## Fe2CuO4 (space group P4/ncc), (201) surface, from the bulk band edges
ML-r2SCAN meta-GGA results
ionization potential: 5.7 eV

## CsK2InO3 (space group C2/m), (001) surface, from the bulk band edges
ML-HSE06 hybrid DFT results
ionization potential: 3.8 eV

## Ra3LaCe5CuN10 (space group Cmcm), (010) surface plane, from the bulk band edges
ML-HSE06 hybrid DFT results
ionization potential: 2.3 eV

## Na3SbS3 (space group P213), (110) surface, from the bulk band edges
ML-HSE06 hybrid DFT results
ionization potential: 5.4 eV

## Sr6VO8 (space group Fm-3m), (110) surface, from the bulk band edges
ML-r2SCAN meta-GGA results
ionization potential: 2.4 eV

## Mg5Te3Se2 (space group I-4m2), (001) surface plane, from the bulk band edges
ML-r2SCAN+rVV10 results
ionization potential: 6.6 eV

## Ba2SnO4 (dibarium stannate) (space group P21/c), (001) surface plane, from the bulk band edges
ML-r2SCAN meta-GGA results
ionization potential: 4.4 eV

## CaBeF4 (calcium tetrafluoroberyllate) (space group Pnma), (230) surface plane, from the bulk band edges
ML-HSE06 hybrid DFT results
ionization potential: 10.6 eV

## LaY3P4O16 (space group P4/nmm), (112) surface plane, from the bulk band edges
ML-r2SCAN meta-GGA results
ionization potential: 7.6 eV

## K3Yb(SO4)3 (space group Cc), (110) surface plane, from the bulk band edges
ML-r2SCAN meta-GGA results
ionization potential: 6.5 eV

## FePTe (space group P21/c), (100) surface plane, from the bulk band edges
ML-HSE06 hybrid DFT results
ionization potential: 5.3 eV

## GeB2O5 (space group P1), (10-1) surface plane, from the bulk band edges
ML-r2SCAN meta-GGA results
ionization potential: 8.8 eV

## Zn2Bi2S6 (zinc bismuth sulfide) (space group C2/m), (001) surface plane, from the bulk band edges
ML-HSE06 hybrid DFT results
ionization potential: 5.6 eV

## CaAg2Te2 (calcium silver telluride) (space group C2/m), (20-3) surface plane, from the bulk band edges
ML-r2SCAN+rVV10 results
ionization potential: 4.8 eV

## Sc2Cu2O5 (scandium copper oxide) (space group Pbam), (110) surface plane, from the bulk band edges
ML-HSE06 hybrid DFT results
ionization potential: 6.0 eV

## Mg2NbNi3Sb3 (magnesium niobium nickel antimonide) (space group Cc), (010) surface plane, from the bulk band edges
ML-r2SCAN+rVV10 results
ionization potential: 4.3 eV

## VBO3 (vanadium(III) borate) (space group R-3c), (01-18) surface plane, from the bulk band edges
ML-HSE06 hybrid DFT results
ionization potential: 6.7 eV

## SrNi4O5 (strontium nickel oxide) (space group C2/m), (010) surface plane, from the bulk band edges
ML-r2SCAN meta-GGA results
ionization potential: 4.1 eV

## Hf2Se3S3 (space group Pm), (111) surface plane, from the bulk band edges
ML-HSE06 hybrid DFT results
ionization potential: 5.5 eV

## MgSb2P2 (space group P-1), (101) surface plane, from the bulk band edges
ML-r2SCAN meta-GGA results
ionization potential: 4.5 eV

## Y2TiO5 (yttrium titanium oxide) (space group C2/c), (110) surface plane, from the bulk band edges
ML-r2SCAN meta-GGA results
ionization potential: 6.5 eV

## BeGa2Te2 (beryllium gallium telluride) (space group Pnna), (001) surface plane, from the bulk band edges
ML-r2SCAN+rVV10 results
ionization potential: 4.5 eV

## LaCuOTe (lanthanum copper oxytelluride) (space group P4/nmm), (100) surface plane, from the bulk band edges
ML-r2SCAN meta-GGA results
ionization potential: 3.6 eV

## Ba5MgO6 (barium magnesium oxide) (space group C2/m), (10-1) surface plane, from the bulk band edges
ML-r2SCAN meta-GGA results
ionization potential: 3.1 eV